Estimated by a model fitted to DFT

Crystal	Functional	Remark	Separation work [J/m^2]
orthorhombic Co2Si (001) on α-ThSiO4 (110)	estimated r2SCAN+rVV10	this method failed a lab check: work of separation	1.19